Surrogate-model predictions

wurtzite GaN (space group P63mc), Ba_Ga-Sn_Ga pair by ML-estimated HSE06 (remark: shallow levels aren't counted) -> +1/0 ionization level above the VBM 0.7 eV
3C-SiC, nearest-neighbour pair of a single Mg atom replacing Si and one N atom in place of a host C atom by surrogate HSE06 (remark: shallow levels aren't counted) -> location of ε(+1/0) above the valence band edge 0.17 eV
silicon, interstitial N atom directly beside the Pd-on-Si substitution by ML-HSE06 (remark: shallow levels aren't counted) -> thermodynamic 0/-1 level above the valence band 0.75 eV
θ-Al2O3, Ga in place of one Al atom paired with N on the O site by surrogate HSE06 (remark: shallow levels aren't counted) -> thermodynamic charge transition level (+3/+1) from the valence band 0.42 eV